In place of calculations or measurements, all entries below give a machine-learned model's estimate of what the named method would yield. Some random noise has been added.

Entry for interstitial silver at the plane of contact between Hf3Ge2 (U3Si2 type) and Ge(110) (remark: an idealized interface): ML-predicted r2SCAN segregation energy = -1.9 eV.
Checked the ML-predicted r2SCAN relaxed work of adhesion for an overlayer of Sb(0001) on anti-CdI2-structured Ta2C(01-11) with 8.2e14 atoms/cm² of chlorine at the buried interface (remark: not checked against measurements) and got about 0.0 J m-2.
Turning to an arsenic–scandium defect pair (As_O–Sc_i) in monoclinic HfO2 (P2_1/c), the ML-predicted HSE06 pair binding energy for neutral defects (positive = bound) amounts to 3.42 eV.
The ML-predicted r2SCAN+rVV10 data give the separation energy per unit area (after relaxation, impurity kept on the side that minimizes the energy) for RuAl(110) deposited over a sheet density of 1.3e15 phosphorus atoms per cm² on ruthenium diboride-structured RuB2(210) (remark: this method has passed no lab check, and failed one on pairs that react) as 1.9 J m-2.
The entry for Se on a lattice site next to Co in an interstitial position in α-Ge records the ML-predicted HSE06 Eb (neutral defects, positive = bound) as about 1.05 eV.
For a system consisting of Cr on Si's site next to Ta on Si's site in diamond cubic Si (Fd-3m), the ML-predicted HSE06 binding energy (positive if they attract) (between neutral defects) is about 3.2 eV.
Entry for the interface between Cr(110) and rhombohedral oxyfluoride-structured YOF(0001) containing fluorine at an areal density of 3.0 nm^-2 (remark: this method failed a lab check: a work of adhesion's change between two substrates): ML-predicted r2SCAN+rVV10 work of separation after relaxation = about 0.52 J m-2.
When Nb at an interstitial site paired with Ta at an interstitial site in zinc-blende Si0.5Ge0.5 (ordered alloy structure) is treated with ML-predicted HSE06, the binding energy (positive if they attract) (between neutral defects) is 0.8 eV.
Note that the ML-predicted HSE06 association energy (positive if bound) for neutral defects for the (Mn_B + Ag_i) complex in h-BN is about 1.9 eV.
The pairing energy for neutral pair from neutral constituents (positive means attraction) that ML-predicted HSE06 assigns to the S interstitial neighboring the Al interstitial in zinc-blende Si0.5Ge0.5 (chemically ordered alloy) is 1.3 eV.
We report the ML-predicted r2SCAN segregation energy (final minus initial energy as the dopant leaves the semiconductor interior for the best interface site) for substitutional antimony on the Si site at the Si(111) face beneath a layer of PdH (remark: an idealized interface) as -1.0 eV.
